Machine-learning estimates, not calculations

corundum (aluminum oxide), interstitial Cr paired with a Sn substitutional on Al (Cr_i–Sn_Al)
functional: ML-predicted HSE06
binding energy Eb ((Sn_Al-Cr_i) (q = -1) formed from Sn_Al (q = -1) + Cr_i (q = 0), > 0 is attractive): 0.95 eV